- SrRe$_2$O$_8$ (strontium perrhenate) in P$\bar{3}$m1, no. 164, bismuth substituting for oxygen (Bi$_{O}$): ML-HSE06 (remark: further charges may be stable) transition level ε(+1/0) measured from the VBM 3.31 eV
- ZnSnAsP in I212121, Li on Zn's site: ML-HSE06 (remark: further charges may be stable) transition level ε(+1/0) measured from the VBM 0.01 eV
- MnAs$_2$Te$_4$ in C2/m, no. 12, hydrogen substituting for tellurium (H$_{Te}$): ML-HSE06 (remark: further charges may be stable) transition level ε(+1/0) measured from the VBM 0.39 eV
- CaMgSi (calcium magnesium silicide) in Pnma, no. 62, arsenic substituting for silicon (As$_{Si}$): ML-HSE06 (remark: further charges may be stable) transition level ε(+1/0) measured from the VBM 0.29 eV